| Compound | Space group | Method | Remark | Highest zone-center phonon [cm-1] |
|---|---|---|---|---|
| Y$_{4}$NiS$_{7}$ | I$\bar{4}$2m | ML-DFT-r2SCAN | without LO-TO splitting | 342 |
| Pu$_{3}$MnGa$_{4}$O$_{14}$ | Fd$\bar{3}$m | ML-r2SCAN+U | without LO-TO splitting | 712 |
| ScAlSO$_{6}$ | P$\bar{3}$1c | ML-DFT-r2SCAN | without LO-TO splitting | 926 |
| BaSr6Zr2Ta2O16 | P-1 | ML-DFT-r2SCAN | without LO-TO splitting | 825 |
| TaNbO4 | I41md | ML-r2SCAN+U | without LO-TO splitting | 788 |
| Ra2MgCd6Si2Te13 | Ama2 | ML-r2SCAN+rVV10 | without LO-TO splitting | 373 |
| SrCu$_{2}$Bi$_{2}$O$_{5}$ | C2 | ML-DFT-r2SCAN | without LO-TO splitting | 636 |
| Li$_{2}$Mg$_{3}$SnP$_{4}$ | I$\bar{4}$2m | ML-DFT-r2SCAN | without LO-TO splitting | 398 |